Machine-learning estimates, not calculations

formula; case; functional; remark; result
bulk 2H-MoS2; Ga_Mo-Ta_Mo complex; surrogate HSE06; shallow levels aren't counted; transition level above valence band (-1/-2) 0.67 eV
ZB GaAs; Hf on the Ga sublattice immediately neighbouring Y on the Ga sublattice; estimated HSE06; -; binding energy for all-neutral constituents 0.02 eV